# Values estimated by a neural network for real and hypothetical materials (not calculations)

With ML-DFT-r2SCAN, we obtain for Nb₅Sb₄/indium arsenide (001) an interfacial energy per unit area (γ_int) of 0.76 J/m2.

Calculations on vanadium nitride/InAlAs₂(001) with ML-DFT-r2SCAN yield an interfacial energy per unit area (γ_int) of 0.76 J/m2.

Calculations on hafnium disilicide/gallium nitride (0001) with ML-DFT-r2SCAN yield an interfacial energy per unit area (γ_int) of 0.32 J/m2.

With ML-DFT-r2SCAN, we obtain for iridium oxide/indium phosphide (110) an interfacial energy per unit area (γ_int) of -2.68 J/m2.

With ML-DFT-r2SCAN, we obtain for ruthenium diboride/H-terminated diamond(110) an interfacial energy per unit area (γ_int) of 1.49 J/m2.

With ML-DFT-r2SCAN, we obtain for ZrGa₂/InGaP₂(110) an interfacial energy per unit area (γ_int) of 0.67 J/m2.

Calculations on Ni₄B₃/germanium(001) with ML-DFT-r2SCAN yield an interfacial energy per unit area (γ_int) of 1.08 J/m2.

Calculations on Hf₂Au/silicon(001) with ML-DFT-r2SCAN yield an interfacial energy per unit area (γ_int) of 0.41 J/m2.

With ML-DFT-r2SCAN, we obtain for GdSi on Ga2AsP(110) an interfacial energy per unit area (γ_int) of -0.50 J/m2.

With ML-DFT-r2SCAN, we obtain for TiNi3 on InAlP2(001) an interfacial energy per unit area (γ_int) of 0.70 J/m2.

With ML-DFT-r2SCAN, we obtain for NbAu₂/zinc telluride (110) an interfacial energy per unit area (γ_int) of 1.11 J/m2.

With ML-DFT-r2SCAN, we obtain for ZrIr₂/AlGaN₂(0001̄) an interfacial energy per unit area (γ_int) of 1.22 J/m2.

Calculations on Pt₃Sn/α-Ga₂O₃(112̄0) with ML-DFT-r2SCAN yield an interfacial energy per unit area (γ_int) of 1.58 J/m2.

With ML-DFT-r2SCAN, we obtain for ZrRh₃/boron arsenide (001) an interfacial energy per unit area (γ_int) of 0.56 J/m2.

Calculations on Gd₃Si₅/c-BN(001) with ML-DFT-r2SCAN yield an interfacial energy per unit area (γ_int) of 3.13 J/m2.

Calculations on PtTe2 on InAlP2(110) with ML-DFT-r2SCAN yield an interfacial energy per unit area (γ_int) of 0.57 J/m2.